# ML estimates (not simulated directly)

Task: estimate the ML-r2SCAN+rVV10 with HSE06 band edges result for the antimony vacancy (VSb) in CdGaSbTe (No. 160) (optimal growth conditions for forming the defect) (remark: further charges may be stable).
Answer: midgap formation energy 2.3 eV

Task: estimate the ML-DFT (r2SCAN) result for Ho$_{2}$Al$_{10}$FeAu (No. 123) (remark: without LO-TO splitting).
Answer: ω$_{max}$(Γ) 385 cm-1

Task: estimate the ML-hybrid DFT (HSE06) result for magnesium selenide (MgSe) (No. 65).
Answer: electronic dielectric constant 5.5

Q: What does an ML model of a learned potential give for amorphous La55Sb45 oxynitride with 9% N?
A: The ρ$_{mass}$ is 5.5 g/cc.

Q: What does ML-r2SCAN+rVV10 with HSE06 band edges give for PtGe$_{2}$(010) deposited on BaS(100) (remark: this method failed a lab check)?
A: The Φ$_{Bn}$ is 0.8 eV.

Task: estimate the ML-r2SCAN+rVV10 result for ML ZrNCl supported on ZrC(100).
Answer: unrelaxed interfacial cleavage energy 0.5 J/m2

Q: What does ML-PBE0 give for calcium zirconium trioxide (CaZrO$_{3}$) (No. 62)?
A: The static k value is 37.

Task: estimate the ML-r2SCAN+rVV10 result for bilayer KC3H3O3 (remark: this method failed a lab check).
Answer: W$_{sep}$ 0.22 J/m2

Task: estimate the ML-r2SCAN+rVV10 result for R-3m Ba3V2O8(01-12) on P4/mmm K2PtCl4(001) (remark: this method failed a lab check).
Answer: ideal work of separation 0.5 J/m2

Task: estimate the ML-DFT (r2SCAN) result for the interchange of one Ir atom and one Ti atom in Ti$_{3}$IrO$_{8}$ (No. 71) (charge: 0).
Answer: swap energy ΔE$_{swap}$ for two nearby atoms -0.3 eV

Q: What does ML-DFT (r2SCAN) give for the (10-13) surface plane of SrAgAs (No. 194)?
A: The ionization energy is 3.0 eV.

Task: estimate the ML-DFT (r2SCAN) result for the (11-26) surface plane of ordered Sn$_{0.75}$Ge$_{0.25}$S (No. 146) (from the bulk band edges).
Answer: ionization energy 5.2 eV

Task: estimate the ML-DFT (r2SCAN) result for the (010) surface of LaThCo4B4 (F222).
Answer: surface energy per unit area 1.9 J/m2

Task: estimate the ML-r2SCAN+rVV10 with HSE06 band edges result for the LuNiSb(110)/MoSe$_{2}$(0001) interface.
Answer: VBM of LuNiSb relative to MoSe$_{2}$ 0.9 eV

Q: What does ML-DFT (r2SCAN) give for Ba$_{6}$Au$_{2}$Te (No. 71)?
A: The predicted VBM–CBM gap is 0.0 eV.

Task: estimate the ML-r2SCAN+rVV10 result for Be$_{5}$As$_{3}$ (No. 63).
Answer: bulk modulus B$_{0}$ 82 GPa

Q: What does ML-hybrid DFT (HSE06) give for rhodium incorporated on the boron sublattice (RhB) in magnesium boronitride (Mg$_{3}$BN$_{3}$) (No. 194) (remark: further charges may be stable)?
A: The donor level (0/1+) above E$_{v}$ is 0.3 eV.

Task: estimate the ML-DFT (r2SCAN) result for the (131) surface of SrZnGe2 (Cmcm).
Answer: work function φ 3.6 eV

Q: What does ML-r2SCAN with HSE06's shift give for glassy 65.2SnO$_{2}$–26.1ZnO–8.7In$_{2}$O$_{3}$ (mol%) (remark: a learned potential made the glass; this method failed a lab check)?
A: The predicted Tauc gap is 2.1 eV.

Task: estimate the ML-r2SCAN+rVV10 result for CaBiInCl$_{6}$ (No. 163).
Answer: ΔE$_{f}$ -1.7 eV atom⁻¹

Task: estimate the ML-DFT (r2SCAN) result for the (110) surface plane of CaSc$_{2}$Ga$_{8}$Ru$_{3}$ (No. 129).
Answer: work function φ 3.9 eV

Q: What does ML-DFT-PBEsol give for the (421) surface plane of PdSi$_{3}$Hg$_{4}$ (No. 123)?
A: The work function φ is 4.4 eV.

Q: What does ML-r2SCAN+rVV10 give for the (010) surface of Zn2BiPN4 (Pmn21)?
A: The ionization energy is 4.9 eV.

Q: What does ML-HSE06 + spin-orbit coupling give for the junction between Cd$_{0.125}$Mg$_{0.875}$Te and Hg$_{0.5}$Mg$_{0.5}$Te (substrate: CdTe(001)) (remark: this method failed a lab check)?
A: The CBM of Hg$_{0.5}$Mg$_{0.5}$Te relative to Cd$_{0.125}$Mg$_{0.875}$Te is -1.0 eV.